Machine-learning estimates, not calculations

Calculations on the H_i-Na_i pair in β-Ga2O3 with ML-estimated HSE06 yield an equilibrium binding energy at the host's own trapped hole's level of -0.22 eV.
Calculations on Ti on Zr's site next to interstitial C in m-ZrO2 with ML-predicted HSE06 yield a binding energy for Ti_Zr(-1) + C_i(-2) → Ti_Zr–C_i(-3) of 0.08 eV.
Calculations on the W_Hf substitutional defect immediately neighbouring the P-on-O substitution in polar orthorhombic HfO2 (space group Pca21) with estimated HSE06 yield a binding energy (positive if they attract) (P_O(-1) + W_Hf(-6) → P_O–W_Hf(-7)) of -0.33 eV.
Calculations on the Cu interstitial neighboring vanadium at the Si position in 4H-silicon carbide with ML-estimated HSE06 yield an association energy (energy cost of separating the pair) for vanadium_Si¹⁺ + Cu_i¹⁺ -> (vanadium_Si-Cu_i)²⁺ of 0.22 eV.
Calculations on N substituting for Te beside Ge on the Zn site in zinc-blende ZnTe with estimated HSE06 yield a binding energy (attraction positive) for Ge_Zn(+2) + N_Te(-1) → Ge_Zn–N_Te(+1) of 0.87 eV.
With ML-HSE06, we obtain for P on O's site next to S on O's site in α-quartz SiO2 a binding energy (positive if they attract) (P_O(+2) + S_O(+1) → P_O–S_O(+3)) of 1.32 eV.
Calculations on a complex of the Li-on-Zr substitution and O at an interstitial site at nearest-neighbour separation in HfZrO4 (space group Pc) (an ordered alloy) with ML-HSE06 yield a complex binding energy, Li_Zr(-3) + O_i(0) → Li_Zr–O_i(-3) of 0.8 eV.
Calculations on a complex of P occupying one Ge site and Li occupying one Ge site at nearest-neighbour separation in alpha-quartz GeO2 with ML-estimated HSE06 yield a binding energy with the Fermi level at the conduction band's bottom of 2.06 eV.
With ML-predicted HSE06, we obtain for a single Co interstitial in the first coordination shell of substitutional Bi on the Ge site in diamond-cubic Ge (space group Fd-3m) a binding energy (positive if they attract) (Bi_Ge(+1) + Co_i(+1) + 2 e⁻ → Bi_Ge–Co_i(0)) of -0.09 eV.
Calculations on interstitial Fe next to interstitial N in Si-I with surrogate HSE06 yield an energy gain upon Fe_i(+1) + N_i(0) → Fe_i–N_i(+1) of 1.27 eV.
With ML-HSE06, we obtain for Br on As's site next to F on As's site in cubic BAs (space group F-43m) a binding energy (positive if they attract) (Fermi level at mid-gap) of 1.2 eV.
Calculations on Se at a site normally held by N as a nearest neighbour of substitutional Ca on the Ga site in alpha-GaN with ML-predicted HSE06 yield a binding energy for all-neutral constituents of 3.11 eV.